- SrTiO3/KTa0.75Nb0.25O3 on SrTiO3(001): an ML model of a dielectric-dependent hybrid with spin–orbit coupling (remark: this method failed a lab check) electron barrier from the first layer into the second -0.33 eV
- SrHf0.75Ti0.25O3/Ba0.5Sr0.5HfO3 interface on KTaO3(001): an ML model of a dielectric-dependent hybrid with spin–orbit coupling (remark: this method failed a lab check) electron barrier from the first layer into the second 0.90 eV